Machine-learning estimates, not calculations

Crystal; Case; Theory; Migration barrier [eV]
α-quartz GeO₂; diffusion of interstitial manganese, neutral; ML-predicted r2SCAN; 0.28
monoclinic HfO₂; diffusion of interstitial ruthenium, +2 charge state; ML-predicted r2SCAN; 3.7
bixbyite Sc₂O₃; diffusion of interstitial manganese, +3 charge state; estimated r2SCAN; 1.31
zinc-blende CdTe; diffusion of interstitial phosphorus, +3 charge state; estimated HSE06; 1.1
4H-SiC; vacancy-mediated ruthenium diffusion on the carbon sublattice, -2 charge state; estimated HSE06; 4.2